Surrogate-model predictions

## hexagonal LaSeF(0001) with a tetragonal Nb3Si2(100) overlayer
estimated r2SCAN+rVV10 results
remark: this method failed a lab check: work of separation
ideal work of separation: 1.35 J/m2

## Pd(001) on LaAlO3(11−20)
estimated r2SCAN+rVV10 results
remark: this method failed a lab check: a work of adhesion's change between two substrates
ideal work of separation: 1.42 J/m2

## rock-salt LaBi(100) with a fcc Cu(100) overlayer
estimated r2SCAN+rVV10 results
ideal work of separation: 1.67 J/m2

## tetragonal V8N(110) with an orthorhombic TiSi(110) overlayer
estimated r2SCAN+rVV10 results
ideal work of separation: 4.32 J/m2

## P4132 Nb3Al2C(100) on P21/m Ta2Se3(10-1)
estimated r2SCAN+rVV10 results
ideal work of separation: 1.44 J/m2

## monoclinic Cu2SnS3(010) with a rutile IrO2(100) overlayer
estimated r2SCAN+rVV10 results
remark: this method failed a lab check: work of separation
ideal work of separation: 1.55 J/m2

## trigonal CaMg2Sb2(0001) with an AlB2-type YSi2(11-20) overlayer
estimated r2SCAN+rVV10 results
remark: this method failed a lab check: work of separation
ideal work of separation: 0.92 J/m2

## orthorhombic Pd3S(111) with a hexagonal Ru(10-10) overlayer
estimated r2SCAN+rVV10 results
ideal work of separation: 3.8 J/m2